Values estimated by a neural network for possibly hypothetical materials:

ML-r2SCAN meta-GGA run on intermetallic Hf2WCo2 (Immm, orthorhombic) finished: log-log slope of magnetic moment versus volume = 8.1
ML-r2SCAN+U run on Li2CrVO4 (lithium chromium vanadium oxide) (I-4m2, tetragonal) finished: log-log slope of magnetic moment versus volume = 0.3